Values estimated by a neural network (not first-principles results)

Calculations on Sr-site La in MoSrO4 [I4_1/a] with ML-r²SCAN with HSE06 band edges (remark: further charges may be stable) yield a transition level above valence band (+1/0) of 4.23 eV.